Properties predicted by machine learning (not first-principles results)

compound; space group; case; theory; remark; result
monoclinic BaSb2As; C2/m; -; ML-hybrid DFT (HSE06); -; estimated band gap 0.00 eV
tetragonal Na2ThBr3F3; I4/mmm; -; ML-hybrid DFT (HSE06); -; estimated band gap 5.49 eV
monoclinic BaScBS4; P21/m; -; ML-r2SCAN+rVV10; without LO-TO splitting; highest optical phonon frequency at Γ 633 cm⁻¹
tetragonal Ga2Sn3; I4/mmm; -; ML-DFT (r2SCAN); -; intraband plasma frequency 9.80 eV
rhombohedral CdCoAsS; R3m; sulfur monovacancy (VS), in the growth that favours it most; ML-r2SCAN with HSE06 band edges; further charges may be stable; E_form (E_F at midgap) 1.22 eV
Cu2HgSiTe4 (001) (I-42m)/CaSnO3 (001) (Pnma) stack; -; -; ML-r2SCAN+rVV10; this method failed a lab check; work of separation W_sep 0.64 J m⁻²
hexagonal YPd4ZnAl2; P63/m; -; ML-DFT (r2SCAN); -; ΔH_f -0.84 eV/atom
hexagonal YRe3CoIr3(11-20) slab; P-6m2; -; ML-DFT (r2SCAN); -; vacuum work function 4.32 eV